Predictions of a model fitted to DFT for possibly hypothetical materials (not simulated directly).

formula & space group & case & functional & remark & result \\
\hline
Ac2Ga3AsO9 & P63, hexagonal & - & ML-r2SCAN+rVV10 & - & effective mass of electrons 1.39 mₑ \\
C3SnO8 & P2/c, monoclinic & - & ML-DFT-r2SCAN & - & optical dielectric constant 2.74 \\
BaIr3Pt2 & P6/mmm, hexagonal & neutral vacant Ba site, Ba-rich & ML-DFT-PBEsol & - & ΔEf 4.31 eV \\
CrAsS & Pnma, orthorhombic & - & ML-DFT-r2SCAN & without LO-TO splitting & top zone-centre optical mode 373 cm-1 \\
BaMgPd2In4 & Amm2, orthorhombic & - & ML-DFT-r2SCAN & - & Drude plasma energy ħΩ_p 4.21 eV \\
hexagonal MoTe2(0001)/InP(111)B & - & - & ML-r2SCAN+rVV10 & this method failed a lab check & interfacial work of separation 0.39 J/m2 \\
Pb0.5Sr0.5ZrO3/BiInO3 heterojunction, (001) orientation, at the in-plane lattice constant of KNbO3 & - & - & an ML model of a dielectric-dependent hybrid + SOC & this method failed a lab check & conduction band discontinuity ΔEc (positive if higher in the second layer) -0.61 eV \\
La5Ge3 & I4/mcm, tetragonal & neutral vacant Ge site, Ge-rich & ML-DFT-r2SCAN & - & ΔEf 2.76 eV \\
Cs4Sr3Bi2As6O21 & P1 & - & ML-DFT-HSE06 & - & estimated energy band gap 4.45 eV \\
Yb on a 3C-SiC(100) substrate & - & - & ML-DFT-r2SCAN & - & interface energy 1.18 J/m2 \\
SnIr2O6 & P42/mnm, tetragonal & (110) surface plane & an ML model of the study of adsorption in HSE06 (starting from r2SCAN's structures) & - & adsorption energy E_ads of Cl at the HSE06 level -0.66 eV \\
K2Sn2O3 & I213, cubic & - & ML-DFT-r2SCAN & - & effective mass of electrons 0.69 mₑ \\
ScRh on β-Ga2O3(100) & - & - & ML-DFT-r2SCAN & - & interface energy -2.76 J/m2 \\
melt-quenched amorphous Si0.55Y0.3La0.15O1.041N0.49 & - & - & ML-DFT-r2SCAN & a learned potential made the glass & energy of formation -2.69 eV/atom \\
MnSc4Se7 & Cm, monoclinic & vacant Sc site & ML-DFT-HSE06 & further charges may be stable & (0/-) CTL above the VBM 0.10 eV \\
ZrMg3Be16Al4 & P3m1 & - & ML-DFT-PBEsol & - & electrical resistivity at 300 K 14.2 μΩ-cm \\